Surrogate-model predictions

ML-hybrid DFT (HSE06) run on HfO2 in Pca21, Al on Hf's site next to Be on Hf's site finished: E_bind for Al_Hf′ + Be_Hf′′ → (Al_Hf–Be_Hf)′′′ (isolated defects minus complex) = 0.05 eV
estimated hybrid DFT (HSE06) run on zinc-blende InP in F-43m, F on P's site next to F on P's site finished: E_bind for neutral defects (isolated defects minus complex) = 0.98 eV
estimated hybrid DFT (HSE06) run on theta-Al₂O₃, substitutional Br impurity at the O site complexed with a substitutional Sc impurity at the Al site (Br_O–Sc_Al) finished: E_bind for neutral defects (isolated defects minus complex) = 0.48 eV
surrogate hybrid DFT (HSE06) run on GaAs, substitutional Se impurity at the As site complexed with interstitial Fe (Se_As–Feᵢ) finished: E_bind for neutral defects (isolated defects minus complex) = 0.05 eV
ML-predicted hybrid DFT (HSE06) run on monoclinic ZrO₂, substitutional Ti impurity at the Zr site complexed with interstitial Li (Ti_Zr–Liᵢ) finished: E_bind for Ti_Zr× + Liᵢ• → (Ti_Zr–Liᵢ)• (isolated defects minus complex) = 0.35 eV
ML-predicted hybrid DFT (HSE06) run on MgO, substitutional Na impurity at the Mg site complexed with interstitial vanadium finished: E_bind for Na_Mg′ + vanadiumᵢ••• → (Na_Mg–vanadiumᵢ)•• (isolated defects minus complex) = 1.58 eV
surrogate hybrid DFT (HSE06) run on Si, P at a substitutional site complexed with Ti at a substitutional site (P_Si–Ti_Si) finished: E_bind for Fermi energy at the conduction band edge (isolated defects minus complex) = 0.31 eV
ML-predicted hybrid DFT (HSE06) run on 4H-SiC, substitutional Cr impurity at the Si site complexed with a substitutional Mg impurity at the Si site (Cr_Si–Mg_Si) finished: E_bind for Fermi energy at the valence band edge (isolated defects minus complex) = 0.38 eV